ML estimates for real and hypothetical materials (not calculations).

We ran ML-r2SCAN on a (11-1) slab of NaCu(SO4)Cl [C2/c] and found that its height of occupied surface states above the valence-band maximum (VBM) is 0.194 eV.

When the (110) surface of ZnScMoS4 [Imma] is calculated with ML-r2SCAN, the height of occupied surface states above the valence-band maximum (VBM) is 0.222 eV.

We ran ML-r2SCAN on a (100) slab of RuS2 [Pa-3] and found that its height of occupied surface states above the valence-band maximum (VBM) is 0.216 eV.

When a (100) slab of La4O4Te3 [Amm2] is calculated with ML-r2SCAN, the height of occupied surface states above the valence-band maximum (VBM) is 0.197 eV.

When the (110) surface of CuGa2O4 [P4122] is calculated with ML-r2SCAN+U, the height of occupied surface states above the valence-band maximum (VBM) is 0.238 eV.

When a (010) slab of Sr2Ga2(B2O5)(BO3)2 [P-1] is calculated with ML-r2SCAN, the height of occupied surface states above the valence-band maximum (VBM) is 0.64 eV.

When a (001) slab of RbKF4 [I4/mcm] is calculated with ML-r2SCAN, the height of occupied surface states above the valence-band maximum (VBM) is 0.156 eV.

When a (110) slab of Sr3V2O8 [Cmce] is calculated with ML-r2SCAN+U, the height of occupied surface states above the valence-band maximum (VBM) is 0.332 eV.